NdHfSbO6 (P312) was studied in ML-HSE06 (remark: 4f levels left out), where its estimated VBM–CBM gap equals 5.26 eV.
Within ML-HSE06, PuO(AsO4) (C2/c) is found to have an estimated VBM–CBM gap of 3.09 eV.
KNa3Zn16Sb4P8 (Cmmm) was studied in ML-HSE06, where its estimated VBM–CBM gap equals 0.61 eV.
Tl2Ca2Th2Mg3Ge4S16 (I-42d) was studied in ML-HSE06, where its estimated VBM–CBM gap equals 3.02 eV.
CsBaI3 (Cmcm) was studied in ML-HSE06, where its estimated VBM–CBM gap equals 4.61 eV.
Within ML-DD-r²SCANH, Cs2WO4 (Pnma) is found to have an estimated VBM–CBM gap of 8.54 eV.
Y8AsP4S3 (R-3m) was studied in ML-HSE06, where its estimated VBM–CBM gap equals 0.00 eV.
Within ML-HSE06, Ag2CdSnTe3S (Cm) is found to have an estimated VBM–CBM gap of 0.70 eV.
Sc2YMgSiN5 (P-1) was studied in ML-HSE06, where its estimated VBM–CBM gap equals 2.25 eV.
Rb2WSiN4 (F-43m) was studied in ML-G0W0 with spin-orbit coupling, where its estimated VBM–CBM gap equals 3.54 eV.
Ho3GaTe2 (Immm) was studied in ML-HSE06 (remark: 4f levels left out), where its estimated VBM–CBM gap equals 0.00 eV.
Within ML-HSE06, Pt2Ni (Pnma) is found to have an estimated VBM–CBM gap of 0.00 eV.